| Formula | Symmetry | System | Functional | Unrelaxed defect formation energy [eV] |
|---|---|---|---|---|
| Li4GeS4 | Pnma | neutral S vacancy, S-rich | ML-r2SCAN+rVV10 | 3.00 |
| ZnNb2(P2O7)3 | P21/c | neutral P vacancy, P-rich | ML-r²SCAN | 15.7 |